The following values are all machine-learning estimates of the named functional's results, rather than calculations or measurements. Some random noise has been added.

The binding energy (positive if they attract) (between neutral defects) for the lithium–carbon complex (Li(i)–C(i)) in Si-I, according to estimated HSE06, is 1.1 eV.
The relaxed interfacial work of separation that estimated r2SCAN assigns to Al(001) in contact with polar orthorhombic hafnia-type ZrO2(100) across an interface containing O at a coverage of 0.77 ML (remark: not checked against measurements) is about 1.59 J/m2.
Next is the Au interstitial held at the dopant-decorated vacancy ZnV in Si-I, where estimated HSE06 puts the sequential binding energy (energy with which the preformed neutral cluster holds one further neutral interstitial) at 5.1 eV.
[estimated r2SCAN+rVV10] The film-substrate work of separation (including relaxation, with the impurity remaining on the surface where it is more stable) for NiAl(110) bonded to ZrSi(111) with S at a coverage of 3/4 ML in between (remark: this method has passed no lab check, and failed one on pairs that react) is about 2.1 J/m2.
This section concerns an interstitial Cr atom at the ZrW2/Si(111) interface (remark: an idealized interface), whose dopant segregation energy (best interface site relative to the semiconductor interior, negative if the interface is preferred) in estimated r2SCAN is -1.7 eV.
Next is a hafnium–carbon defect pair (Hf_i–C_Sb) in GaSb, where estimated HSE06 puts the Eb (energy cost of separating the pair) for neutral defects at about 1.1 eV.
Turning to the Pt_i–H_i complex in α-Ge, the estimated HSE06 binding energy (positive if they attract) (between neutral defects) amounts to about 1.7 eV.
In the estimated HSE06 description of substitutional antimony on the phosphorus site next to the nitrogen interstitial (Sb_P–N_i) in InP, the complex binding energy (positive means attraction) for neutral pair from neutral constituents is 0.35 eV.
Within the estimated r2SCAN approximation, the relaxed separation work for Ag(001) on Ru-terminated RuSi(111) with 6.0 atoms of Si per square nanometre where the two meet (remark: not checked against measurements) takes the value 1.69 J/m2.
With estimated r2SCAN, the relaxed interfacial work of separation for the Ni(111)/AlF3(11-20) junction incorporating an amount of S equivalent to 1/4 ML (remark: not checked against measurements) is 0.1 J/m2.
In this work, the binding energy E<sub>b</sub> for neutral pair from neutral constituents (positive if bound) for Sb on As's site next to interstitial Nb in zinc-blende GaAs (F-43m) at the estimated HSE06 level is about 0.18 eV.
For a film of Os(0001) on YF3(001) with C at an areal density of 9.2 nm^-2 at the interface (remark: not checked against measurements), we find the estimated r2SCAN relaxed work of separation to be 0.2 J/m2.
